Neither calculated nor measured, every value below is a machine-learned model's estimate of what the named method would find. Some random noise has been added.

The ML-estimated HSE06 neutral binding energy (referenced to the two isolated neutral defects, positive if pairing is favoured) for one Sc atom in place of a host Si atom and Au substituting for Si side by side in 3C-SiC is 0.8 eV.
Going by ML-estimated HSE06, the pair binding strength (energy by which the neutral pair lies below its separate neutral constituents) for rutile SnO2 containing the Sb_O substitutional defect and H at an interstitial site as nearest neighbours should be 0.4 eV.
Note that the ML-estimated HSE06 pair stabilization energy (energy saved by combining two neutral defects into a neutral complex) for the 1NN complex of a single Mo atom replacing Ge with Co at an interstitial site in rutile GeO2 is 1.8 eV.
With the ML-estimated HSE06 functional, the pair binding energy for the Be_La substitutional defect and the Te_O substitutional defect side by side in hexagonal La2O3 (remark: all defects neutral) works out to 2.3 eV.
For the binding energy (neutral pair relative to its separate neutral parts, positive if bound) of W at an interstitial site and an interstitial Zn atom side by side in β-Ga2O3, ML-estimated HSE06 yields -0.67 eV.
With exchange and correlation described by ML-estimated HSE06, the pair stabilization energy (energy saved by combining two neutral defects into a neutral complex) for a complex of Sb occupying one Se site and an extra W atom between lattice sites at nearest-neighbour separation in bulk 2H-WSe2 is 1.64 eV.
Note on the F_S substitutional defect as a nearest neighbour of an adsorbed Cu atom in monolayer WS2: defect binding energy (pair and separate parts all uncharged, positive means bound) with ML-estimated HSE06 is 0.7 eV.
What does ML-estimated HSE06 give for the pair binding strength (energy by which the neutral pair lies below its separate neutral constituents) of one Sr atom in place of a host Hf atom as a nearest neighbour of an extra Ta atom between lattice sites in polar orthorhombic HfO2? about 5.9 eV.
